Surrogate-model predictions

Pm-3m NdZn(111) on Fm-3m Cu(111) was studied in surrogate r2SCAN+rVV10, where its work of interfacial separation equals 2.56 J m⁻².

Within surrogate r2SCAN+rVV10, Pm-3m TbZn(110) on P63/mcm Hf5Ge3(10-10) is found to have a work of interfacial separation of 2.97 J m⁻².

Within surrogate r2SCAN+rVV10, a film of Al3Sc(111) on rock salt-type KBr(001) (remark: this method failed a lab check: a work of adhesion's change between two substrates) is found to have a work of separation (WoS) of 0.35 J m⁻².

Zr2Ni(101) deposited on TaB(001) was studied in surrogate r2SCAN+rVV10, where its work of interfacial separation equals 4.77 J m⁻².

Within surrogate r2SCAN+rVV10, Hf(10-10) deposited on Ag3PSe4(010) (remark: this method failed a lab check: work of separation) is found to have a work of interfacial separation of 2.88 J m⁻².

Within surrogate r2SCAN+rVV10, I4/mcm Mo5Ge3(110) on I41/a SrZnF4(112) (remark: this method failed a lab check: work of separation) is found to have a work of interfacial separation of 1.17 J m⁻².

Pnma IrGe(001) on R-3 La4Ti3O12(10-14) was studied in surrogate r2SCAN+rVV10 (remark: this method failed a lab check: work of separation), where its work of interfacial separation equals 1.21 J m⁻².

Within surrogate r2SCAN+rVV10, Ti3InN(110) deposited on Ge4As2Te7(0001) (remark: this method failed a lab check: work of separation) is found to have a work of interfacial separation of 2.5 J m⁻².

Gd2Sn2O7(110) deposited on Ca2Nb2O7(110) was studied in surrogate r2SCAN+rVV10, where its work of interfacial separation equals 2.58 J m⁻².

a film of Rh(001) on anti-rutile-type Ti2N(110) was studied in surrogate r2SCAN+rVV10 (remark: this method has passed no lab check, and failed one on pairs that react), where its work of separation (WoS) equals 4.89 J m⁻².

NbAs(001) deposited on BaTiF6(10-10) was studied in surrogate r2SCAN+rVV10 (remark: this method failed a lab check: work of separation), where its work of interfacial separation equals 0.88 J m⁻².

Within surrogate r2SCAN+rVV10, P6222 NbGe2(10-10) on P-3m1 ZrTe2(0001) is found to have a work of interfacial separation of 1.07 J m⁻².